In place of calculations or measurements, all entries below give a machine-learned model's estimate of what the named method would yield. Some random noise has been added.

The ML-estimated DFT-r2SCAN bulk-to-interface segregation energy for an interstitial Mo atom at the interface between Sb and SiGe(100) (remark: an idealized interface) is about -1.3 eV.
Density functional theory with ML-estimated DFT-r2SCAN puts the interface segregation energy (lowest-energy interface site minus semiconductor bulk site) for an extra Zn atom between lattice sites at the buried interface of In (body-centred tetragonal)-covered Si(110) (remark: an idealized interface) at -2.0 eV.
In ML-estimated DFT-r2SCAN, the work of separation associated with In(101) on B-terminated TaB₂(0001) with Al at 13.5 atoms per nm² where the two meet (remark: not checked against measurements) is 0.9 J m⁻².
The ML-estimated r²SCAN+rVV10 number for the relaxed work of separation (cost per unit area of detaching the film, with the impurity on the more favourable face) of the Cu₃Au(111)/rutile-structured TiO₂(110) boundary decorated with 1.1e15 atoms/cm² of C (remark: this method failed a lab check: a work of adhesion's change between two substrates) is about 0.91 J m⁻².
For an extra S atom between lattice sites at the interface of Si(110) with an overlayer of V₃Si (A15) (remark: an idealized interface), ML-estimated DFT-r2SCAN gives the interface segregation energy as about -1.8 eV.
